Machine-learning estimates for known or invented materials

With ML-r²SCAN, we obtain for Zn3Mn3GeReN8 (space group R3m) a minimum principal-axis bare plasma energy ħω_p,min of 0.87 eV.
With ML-r²SCAN, we obtain for In2FeAu4 (space group Pmmm) a minimum principal-axis bare plasma energy ħω_p,min of 4.15 eV.
With ML-r2SCAN+rVV10, we obtain for ordered LaSn0.5Ge0.5 (space group Cmcm) a minimum principal-axis bare plasma energy ħω_p,min of 1.67 eV.
Calculations on Zn6Ag8Sb3Au16 (space group Cm) with ML-r²SCAN yield a minimum principal-axis bare plasma energy ħω_p,min of 4.00 eV.
Calculations on PuPdSi3 (space group I4mm) with ML-r²SCAN yield a minimum principal-axis bare plasma energy ħω_p,min of 1.92 eV.
Calculations on Cd14Si2Ag7Sn (space group P42/mcm) with ML-r2SCAN+rVV10 yield a minimum principal-axis bare plasma energy ħω_p,min of 4.03 eV.
Calculations on TiRh6Zn5 (space group Cmmm) with ML-r²SCAN yield a minimum principal-axis bare plasma energy ħω_p,min of 4.53 eV.
Calculations on Ca2Ti2Au3 (space group R-3m) with ML-r²SCAN yield a minimum principal-axis bare plasma energy ħω_p,min of 1.64 eV.
Calculations on Ca2InFe (space group P4/mmm) with ML-r²SCAN yield a minimum principal-axis bare plasma energy ħω_p,min of 3.91 eV.
With ML-r²SCAN, we obtain for Ag4Bi2PtAu (space group Cmcm) a minimum principal-axis bare plasma energy ħω_p,min of 3.88 eV.
With ML-r²SCAN, we obtain for CrNi8RuPt5 (space group P21/m) a minimum principal-axis bare plasma energy ħω_p,min of 3.75 eV.
Calculations on Ta6RhCu5 (space group Cmmm) with ML-r²SCAN yield a minimum principal-axis bare plasma energy ħω_p,min of 3.71 eV.
With ML-r²SCAN, we obtain for AlIr2Si2 (space group P4/nmm) a minimum principal-axis bare plasma energy ħω_p,min of 3.14 eV.
Calculations on HfTa2Te6 (space group P-31m) with ML-r²SCAN yield a minimum principal-axis bare plasma energy ħω_p,min of 1.50 eV.
Calculations on Ni3Be2 (space group P4/mbm) with ML-r²SCAN yield a minimum principal-axis bare plasma energy ħω_p,min of 4.14 eV.
Calculations on Sr3Zn3P2 (space group Cmcm) with ML-r²SCAN yield a minimum principal-axis bare plasma energy ħω_p,min of 1.04 eV.
Calculations on La3OsIrAgGa3 (space group P-6) with ML-r²SCAN yield a minimum principal-axis bare plasma energy ħω_p,min of 2.40 eV.
With ML-r²SCAN, we obtain for Hf4ZrV3In20 (space group P42/mnm) a minimum principal-axis bare plasma energy ħω_p,min of 2.14 eV.
Calculations on Zr2NiIr (space group P-3m1) with ML-r²SCAN yield a minimum principal-axis bare plasma energy ħω_p,min of 3.83 eV.
Calculations on Ta3Ni8Zn (space group P212121) with ML-r²SCAN yield a minimum principal-axis bare plasma energy ħω_p,min of 1.95 eV.
Calculations on MgRu3Al2 (space group P-3m1) with ML-r²SCAN yield a minimum principal-axis bare plasma energy ħω_p,min of 5.73 eV.
With ML-r²SCAN, we obtain for Hf2Rh (space group I4/mcm) a minimum principal-axis bare plasma energy ħω_p,min of 2.84 eV.
Calculations on La2W2In (space group I4/mmm) with ML-r²SCAN yield a minimum principal-axis bare plasma energy ħω_p,min of 2.08 eV.
With ML-r²SCAN, we obtain for Au6HfGe2 (space group C2/m) a minimum principal-axis bare plasma energy ħω_p,min of 4.02 eV.
With ML-r²SCAN, we obtain for MgPdGa4 (space group Cmcm) a minimum principal-axis bare plasma energy ħω_p,min of 4.79 eV.
With ML-r²SCAN, we obtain for Sr2Au3In4Te (space group P-4m2) a minimum principal-axis bare plasma energy ħω_p,min of 2.55 eV.
With ML-r²SCAN, we obtain for Pd4FeNb (space group C2/m) a minimum principal-axis bare plasma energy ħω_p,min of 3.54 eV.
Calculations on BaCa2LaPt (space group P4/mmm) with ML-r²SCAN yield a minimum principal-axis bare plasma energy ħω_p,min of 2.31 eV.
Calculations on Zr5Ga3 (space group P63/mcm) with ML-r²SCAN yield a minimum principal-axis bare plasma energy ħω_p,min of 1.93 eV.
With ML-r²SCAN, we obtain for Ru3Ge2 (space group P21) a minimum principal-axis bare plasma energy ħω_p,min of 1.64 eV.
With ML-r2SCAN+rVV10, we obtain for LaCu2Sb2O4Ti2 (space group I4/mmm) a minimum principal-axis bare plasma energy ħω_p,min of 0.32 eV.
Calculations on VZn5Fe15Co9Ir6 (space group Cmmm) with ML-r²SCAN yield a minimum principal-axis bare plasma energy ħω_p,min of 3.78 eV.